Predictions of a model fitted to DFT for possibly hypothetical materials

## InxGa1−xAs (x = 0.375)–AlAs1−xPx (x = 0.25) heterointerface on a (001) GaAs substrate
ML-HSE06 + spin-orbit coupling results
remark: this method failed a lab check
electron barrier from the first layer into the second: 0.32 eV

## In0.875Al0.125As0.5625P0.4375–GaAs heterointerface on a (001) InP substrate
ML-HSE06 + spin-orbit coupling results
remark: this method failed a lab check
electron barrier from the first layer into the second: 0.01 eV

## InxGa1−xAs (x = 0.75)–GaAs1−xSbx (x = 0.4375) heterointerface on a (001) AlAs0.6875Sb0.3125 substrate
ML-HSE06 + spin-orbit coupling results
remark: this method failed a lab check
electron barrier from the first layer into the second: 0.58 eV

## GaP–AlAs1−xPx (x = 0.4375) heterointerface on a (110) GaAs substrate
ML-HSE06 + spin-orbit coupling results
remark: this method failed a lab check
electron barrier from the first layer into the second: -0.14 eV

## Si1−xGex (x = 0.8125)–Ge1−xSnx (x = 0.03125) heterointerface on a (001) Si substrate
ML-HSE06 + spin-orbit coupling results
remark: this method failed a lab check
electron barrier from the first layer into the second: 0.05 eV

## Hg0.25Zn0.75S0.6875Se0.1875Te0.125–Si1−xGex (x = 0.6875) heterointerface on a (110) GaAs substrate
ML-HSE06 + spin-orbit coupling results
remark: this method failed a lab check
electron barrier from the first layer into the second: 0.30 eV

## InP–CdS1−xTex (x = 0.3125) heterointerface on a (001) InP substrate
ML-HSE06 + spin-orbit coupling results
remark: this method failed a lab check
electron barrier from the first layer into the second: -0.15 eV

## In0.25Al0.75P/MgS on GaAs(001)
ML-HSE06 + spin-orbit coupling results
remark: this method failed a lab check
electron barrier from the first layer into the second: 0.47 eV